# Neural-network predictions for real and hypothetical materials (not simulated directly)

We ran ML-r2SCAN+rVV10 with HSE06 band edges on monolayer WSSe (Se side down)/Mo(110) (remark: this method failed a lab check) and found that its electron injection barrier is 0.89 eV.

We ran ML-r2SCAN+rVV10 with HSE06 band edges on monolayer TiS3 on ZrC(100) (remark: this method failed a lab check) and found that its electron injection barrier is 0.17 eV.

When monolayer GaTe/PtTe2 is calculated with ML-r2SCAN+rVV10 with HSE06 band edges (remark: this method failed a lab check), the electron injection barrier is 0.79 eV.

We ran ML-r2SCAN+rVV10 with HSE06 band edges on monolayer BiOBr/NiTe2 (remark: this method failed a lab check) and found that its electron injection barrier is -0.15 eV.